# Estimates from a network trained on simulations for real and hypothetical materials (not calculations)

Calculations on a Co-on-Sr substitution in Sr<sub>3</sub>InP<sub>3</sub> (space group Cmce) with ML-r2SCAN+rVV10 with HSE06 band edges (remark: further charges may be stable) yield an E(0/−1) - E<sub>VBM</sub> of 1.1 eV.

Calculations on CdY<sub>4</sub>Te<sub>5</sub> (space group Immm) with ML-r2SCAN+rVV10 yield a shear modulus G of 26 GPa.

Calculations on RhTaO<sub>4</sub> (space group P2/c) (T = 300 K) with ML-r2SCAN+U yield a lattice thermal conductivity κ<sub>pure</sub> of isotopically pure material of 18 W/m-K.

With ML-r2SCAN+U, we obtain for Er<sub>7</sub>Mn<sub>8</sub>O<sub>24</sub> (space group Pm) a shear modulus G of 84 GPa.

Calculations on the ZnTa<sub>3</sub>PAs (100) surface (space group P2<sub>1</sub>/m) with ML-r2SCAN+rVV10 yield a workfunction of 4.5 eV.

With ML-r2SCAN+rVV10 with HSE06 band edges, we obtain for monolayer GeSe on Ta2Se (remark: this method failed a lab check) an n-type SBH of 0.7 eV.

With ML-HSE06, we obtain for Al<sub>16</sub>Si<sub>8</sub>Se<sub>7</sub>S (space group I-4) a clamped-ion dielectric permittivity ε(∞) of 8.

Calculations on a Cl-on-O substitution in BaIn<sub>2</sub>O<sub>4</sub> (space group P2<sub>1</sub>/c) with ML-r2SCAN with HSE06 band edges (remark: further charges may be stable) yield an E(+1/0) - E<sub>VBM</sub> of 2.7 eV.

With ML-r2SCAN, we obtain for the U<sub>2</sub>Mn<sub>3</sub>Si<sub>5</sub> (101) surface (space group P4/mnc) a workfunction of 3.9 eV.

With ML-HSE06 + SOC, we obtain for the In<sub>0.5</sub>Al<sub>0.1875</sub>Ga<sub>0.3125</sub>As/Cd<sub>0.375</sub>Mg<sub>0.625</sub>S<sub>0.125</sub>Se<sub>0.875</sub> heterojunction, pseudomorphic on InP(001) (remark: this method failed a lab check) a VBM of the first layer relative to the second layer of 1.3 eV.

Calculations on an In-on-Cd substitution in Cd<sub>3</sub>(AsO<sub>4</sub>)<sub>2</sub> (space group P2<sub>1</sub>/c) (at the defect's most favorable μ limit) with ML-r2SCAN with HSE06 band edges (remark: further charges may be stable) yield a formation energy with the Fermi level at midgap of -0.7 eV.

Calculations on Zr<sub>18</sub>OsPd (space group P6<sub>1</sub>22) with ML-r2SCAN yield a shear modulus G of 36 GPa.